Surrogate-model predictions

A hafnium substitutional on zinc complexed with a lithium substitutional on zinc in IGZO (InGaZnO4) [P2/m] (ordered mixed crystal) was studied in ML-predicted hybrid DFT (HSE06), where its binding energy (positive if they attract) (Hf_Zn(+2) + Li_Zn(-1) → Hf_Zn–Li_Zn(+1)) equals 0.9 eV. A lattice vacancy complexed with an iron interstitial in diamond-cubic germanium was studied in surrogate hybrid DFT (HSE06), where its binding energy (positive if they attract) (v_Ge(-1) + Fe_i(+1) → v_Ge–Fe_i(0)) equals 1.65 eV. Within surrogate hybrid DFT (HSE06), Ba on Hf's site next to interstitial Mn in monoclinic HfO2 [P21/c] is found to have a binding energy (positive if they attract) (Ba_Hf(-2) + Mn_i(-1) → Ba_Hf–Mn_i(-3)) of -0.07 eV. Within ML-hybrid DFT (HSE06), C on O's site next to Ga on Ge's site in α-quartz GeO2 [P3121] is found to have a binding energy (positive if they attract) (C_O(+2) + Ga_Ge(-1) → C_O–Ga_Ge(+1)) of 2.88 eV. Within estimated hybrid DFT (HSE06), a phosphorus substitutional on nitrogen complexed with a tin substitutional on gallium in wurtzite gallium nitride is found to have a binding energy (positive if they attract) (Fermi level at the valence band's top) of -0.23 eV. A nickel interstitial complexed with a vanadium interstitial in diamond cubic silicon was studied in surrogate hybrid DFT (HSE06), where its binding energy (positive if they attract) (Fermi level at the valence band's top) equals 0.19 eV. Within ML-predicted hybrid DFT (HSE06), As on Zr's site next to interstitial Co in HfZrO4 [Pc] (an ordered alloy) is found to have a binding energy (positive if they attract) (As_Zr(-3) + Co_i(-1) → As_Zr–Co_i(-4)) of 0.9 eV. A nitrogen substitutional on oxygen complexed with a strontium substitutional on gallium in monoclinic gallium oxide was studied in estimated hybrid DFT (HSE06), where its binding energy (positive if they attract) (N_O(0) + Sr_Ga(-1) → N_O–Sr_Ga(-1)) equals -0.39 eV.